# ML estimates for real and hypothetical materials (not simulated directly)

crystal; symmetry; case; method; remark; result
cubic RbCaF₃(110)/Al₂AsP(100) (P4̄m2) [zincblende (110)]; -; -; ML-r²SCAN+rVV10 with HSE06 band edges; -; valence band offset ΔE_v (positive if lower in Al₂AsP) -5.57 eV
interface of Ga₀.₉₃₇₅In₀.₀₆₂₅N with Ga₀.₇₅In₀.₂₅N (substrate: ZnO(0001)); -; -; ML-HSE06 + SOC; this method failed a lab check; conduction band offset ΔE_c (positive if lower in In₀.₀₆₂₅Ga₀.₉₃₇₅N) -0.46 eV
rhombohedral AgScO₂(0001)/cubic Rb₂O(111); -; -; ML-r²SCAN+rVV10 with HSE06 band edges; -; valence band offset ΔE_v (positive if lower in Rb₂O) -0.38 eV
Ni₅Ga₃/c-BN(110) Schottky contact; -; -; ML-r²SCAN; -; interface energy per unit area 3.75 J/m²
chalcopyrite lithium aluminum telluride; -; -; ML-HSE06; -; high-frequency dielectric constant ε_∞ 5.50
amorphous P63Si37 oxynitride with 22% N; -; -; ML-r²SCAN with HSE06's shift; "a learned potential made the glass; this method failed a lab check"; predicted Tauc gap 5.99 eV
monoclinic Cr₉Pt₂C₂N₃(001) surface; P2/m; -; ML-r²SCAN; -; work function Φ 4.81 eV
MgCu6Si; Amm2; -; ML-LDA; -; bulk modulus K 153 GPa
Tl(0001) on HfO2(001) (baddeleyite structure); -; -; ML-r²SCAN+rVV10; this method failed a lab check; work of separation 0.54 J/m²
trigonal Mg₂ZnO₃; P3̄m1; point defect P_O; ML-HSE06; further charges may be stable; E(+/0) - E_VBM 2.07 eV
Na3Ca2UTe6; C2/m; (110) surface; ML-r²SCAN+rVV10; -; E_surf 0.47 J/m²
rhombohedral Sc₆VO₁₂; R3̄; -; ML-PBEsol; -; bulk resistivity at room temperature 99 μΩ cm
monoclinic Mg₂Si₂As₃P; C2; point defect V_As; ML-r²SCAN with HSE06 band edges; further charges may be stable; E(0/-) - E_VBM 1.03 eV
tetragonal WOI₃; P4₂/mnm; -; ML-r²SCAN+U+rVV10; -; modulus of rigidity 19.2 GPa
glassy Y-O-N (N/(N+O) = 0.5); -; -; ML-r²SCAN with HSE06's shift; "a learned potential made the glass; this method failed a lab check"; predicted Tauc gap 2.86 eV
rhombohedral Rh₂PdSi₂; R3̄m; -; ML-r²SCAN; -; bulk modulus K 207 GPa
monoclinic silver lanthanum molybdate; C2; -; ML-DD-RSH-CAM with spin-orbit coupling; -; predicted electronic band gap 4.78 eV
Cu3Mg2TaO6; C2/m; Tb on Cu's site; ML-r²SCAN with HSE06 band edges; "further charges may be stable; 4f levels left out"; E(+/0) - E_VBM 2.59 eV
trigonal Cs₃Li₂UBr₉; P3̄m1; -; ML-r²SCAN+U+rVV10; -; m_e* 14.1 m0
orthorhombic Pr₃SiTe₂; Fddd; -; ML-r²SCAN+D4; -; bulk modulus K 60 GPa
C4H6N6O; Cc; -; ML-r²SCAN+rVV10; -; m_e* 8.1 m0
rhombohedral Ca₃CdS₄; R3̄m; -; ML-HSEsol; without LO-TO splitting; highest-frequency Γ mode without LO–TO splitting 319 cm-1
interface of GaAs with GaSb₀.₆₈₇₅As₀.₃₁₂₅ (substrate: GaAs(001)); -; -; ML-HSE06 + SOC; this method failed a lab check; conduction band offset ΔE_c (positive if lower in GaAs) 0.19 eV
Mg14ZrSn; Amm2; (001) surface; ML-r²SCAN; -; work function Φ 3.72 eV